Rough figures, taken from calculations and perturbed at random.

For reference, the approximate DFT (r2SCAN) acceptor ionization energy (0/-1) for a carbon–rhenium defect pair (CS–ReW) in tungstenite (tungsten disulfide) (P6<sub>3</sub>/mmc) is about 0.8 eV.
For R-3m BaTiF6(10-10) on P42/nmc ZrO2(001), the valence band offset ΔE<sub>v</sub> (positive if lower in ZrO<sub>2</sub>) expected from approximate r2SCAN+rVV10 with HSE06 band edges is about -2.5 eV.
Next is Mn migration by the interstitial mechanism in C (Fd-3m, diamond-cubic, charge 0, unpaired electrons: 1) (remark: If the spin changes on the way, to 3 unpaired electrons, the barrier in r2SCAN could be as low as 1.38 eV; If the spin changes on the way, to 3 unpaired electrons, the barrier in HSE06 could be as low as 0.82 eV), where approximate DFT (r2SCAN) puts the ΔE<sub>m</sub> for 3D migration at 1.6 eV.
The approximate r2SCAN+rVV10 with HSE06 band edges valence band offset ΔE<sub>v</sub> (positive if lower in MgPdF<sub>6</sub>) for the PtO<sub>2</sub>(110) (Pnnm)/MgPdF<sub>6</sub>(21-3-2) (R-3) heterointerface is about 1.98 eV.
Density functional theory with approximate DFT (r2SCAN) puts the migration barrier within the (1 0 0) plane for vacancy-mediated fluorine diffusion on the oxygen sublattice in monoclinic zirconia (charge state +1) at 2.6 eV.
The approximate DFT (r2SCAN) prediction for the intergranular segregation free energy of osmium in palladium at 500 K is -0.34 eV.
The conduction band offset ΔE<sub>c</sub> (positive if lower in Hg<sub>0.5</sub>Mg<sub>0.5</sub>S) for Hg0.5Mg0.5S/Cd0.125Mg0.875S on InP(001), according to approximate HSE06 + spin-orbit coupling, is 1.30 eV.
If approximate HSE06 + spin-orbit coupling is used for the AlGaAs (Al content 6.25%)/AlAs heterojunction, (001) orientation, at the in-plane lattice constant of AlAs<sub>0.875</sub>Sb<sub>0.125</sub>, the resulting valence band offset ΔE<sub>v</sub> (positive if lower in AlAs) is about 0.28 eV.
We consider an aluminum–vacancy defect pair (AlZn–VO) in IGZO (InGaZnO<sub>4</sub>) (P2/m, long-range-ordered alloy), for which the approximate PBE0 ε(+3/+1) − E<sub>v</sub> is 2.8 eV.
Question: For the Ge-site Ga impurity in the amorphous overlayer of Ti<sub>0.33</sub>(Si,Ge)0.67/Si<sub>0.5</sub>Ge<sub>0.5</sub> contact sample #3 (site #6, neighbors Ti ×3, Ge ×1, Si ×2), what is the electron SBH shift in approximate r2SCAN (Ansatz, unrelaxed, k points: 2)? Answer: 0.06 eV.
When Ti(0001) (P6<sub>3</sub>/mmc) on a SiO<sub>2</sub>(101) (I-42d) substrate (remark: this method failed a lab check: a barrier's change between two metals on one substrate) is treated with approximate r2SCAN+rVV10 with HSE06 band edges, the p-type barrier height is 5.00 eV.
With exchange and correlation described by approximate r2SCAN+rVV10 with HSE06 band edges, the n-type barrier height for SrHg(110) (Pm-3m) on a CrSBr(001) (Pmmn) substrate (remark: this method failed a lab check: a barrier's change between two metals on one substrate) is 0.3 eV.
For a system consisting of the ZnTe(110) (F-43m)/KLuS<sub>2</sub>(10-14) (R-3m) heterointerface, the approximate r2SCAN+rVV10 with HSE06 band edges conduction band offset ΔE<sub>c</sub> (positive if lower in KLuS<sub>2</sub>) is about -0.29 eV.
The entry for a gallium–hafnium defect pair (GaAl–HfAl) in 2H-aluminum nitride records the approximate PBE0 pairing energy (positive if bound) for Ga<sub>Al</sub><sup>×</sup> + Hf<sub>Al</sub><sup>•</sup> → (Ga<sub>Al</sub>-Hf<sub>Al</sub>)<sup>•</sup> as 0.23 eV.
